Approximate values from a learned model for materials that may not exist (not simulated directly):

[ML-DFT (r2SCAN)] tetragonal As2 O2 Ra5 in P4/mmm, no. 123: static k value = 47.0